Predictions of a model fitted to DFT for possibly hypothetical materials

With ML-r2SCAN, we obtain for Pt2TiO6 (P-31m) a me* along c of 0.87 m_0. Calculations on K3Sr4Ni6Rh3Au2 (C2) with ML-r2SCAN+rVV10 yield a DOS at EF of 0.528 per eV per atom. Calculations on Mg4CdS5 (I-4) with ML-r2SCAN+rVV10 yield a total magnetic moment per atom of 0.000 μB per atom. Calculations on Ni2Pt2Br9F3 (P-1) with ML-r2SCAN+U shifted to the HSE06 gap yield an Abbe coefficient of 6.7. With ML-r2SCAN, we obtain for Sm8As3Se5 (R-3m) a Debye-averaged speed of sound of 2.85 km s⁻¹. With ML-r2SCAN+rVV10, we obtain for LiBiGeS4 (P4/nnc) (at 300 K) a CV of 1.62 MJ/(m³ K). Calculations on neodymium dihydroxychloride (P21/m) with ML-r2SCAN shifted to the HSE06 gap yield a static refractive index n(0) of 1.80. Calculations on Cu2TiZr4O12 (C2/m) with ML-r2SCAN+U+rVV10 yield a Young's modulus E of 173 GPa. Calculations on Cs2CuRhF6 (P21/c) with ML-r2SCAN yield a dE_g/dP of 12 meV/GPa. Calculations on Ca2CdAs2 (Cmc21) with ML-r2SCAN yield an integrated intensity of the strongest infrared absorption band of 374 km/mol. With ML-r2SCAN+U+rVV10, we obtain for Sr2AlGeRu2O10 (Pc) a cell volume per atom of 12.4 Å3/atom. With ML-r2SCAN, we obtain for Sc3Co2Ga7 (P2/m) a small-sphere absorption in water over the 400–700 nm range of 12.7 μm²/μm³.